Estimated by a model fitted to DFT

With estimated r2SCAN+rVV10, we obtain for Pm-3n V3Sn(100) on P3121 GaAsO4(01-12) (remark: this method failed a lab check: work of separation) a work of separation W_sep of 2.03 J/m^2.
With estimated r2SCAN+rVV10, we obtain for tetragonal Ni2B(101)/hexagonal TiB2(10-12) a work of separation W_sep of 4.5 J/m^2.
With estimated r2SCAN+rVV10, we obtain for Ru(0001)/VB(101) (remark: this method has passed no lab check, and failed one on pairs that react) a work of separation W_sep of 4.8 J/m^2.
With estimated r2SCAN+rVV10, we obtain for cubic BaMoO3(100)/cubic LaPt2(111) a work of separation W_sep of 2.93 J/m^2.